scandium tin oxide (Sc$_2$SnO$_4$) in #62
functional: ML-r²SCAN
ion-clamped dielectric constant (r²SCAN): 5.69

RbY3In2Se6 in P2/c
functional: ML-HSE
ε$_{inf}$: 6.62

rubidium scandium double tungstate (RbScW$_2$O$_8$) in #148
functional: ML-r²SCAN
ion-clamped dielectric constant (r²SCAN): 3.04

B$_9$LiNa$_3$Si$_3$ in #166
functional: ML-r²SCAN
ion-clamped dielectric constant (r²SCAN): 6.30

BaC$_4$Mn$_3$O$_{12}$ in #15
functional: ML-HSE
ε$_{inf}$: 2.90

As$_2$La$_3$O$_9$ in #2
functional: ML-r²SCAN
ε$_{inf}$: 3.80

lanthanum niobium oxide (LaNb$_3$O$_6$) in #193
functional: ML-HSE
ε$_{inf}$: 7.82

AlAs$_2$Ga$_3$Sb$_2$ in #115
functional: ML-r²SCAN
ε$_{inf}$: 12.3

CaBeTeS in R3m
functional: ML-r²SCAN
ion-clamped dielectric constant (r²SCAN): 5.39

lithium barium oxide (Li$_2$BaO$_2$) in #11
functional: ML-r²SCAN
ion-clamped dielectric constant (r²SCAN): 3.54

gadolinium tungsten oxide (Gd$_2$WO$_6$) in #19
functional: ML-HSE
ε$_{inf}$: 4.16

As2P2S7Cl7 in P-1
functional: ML-r2SCAN and r2SCAN+rVV10
ε$_{inf}$: 3.82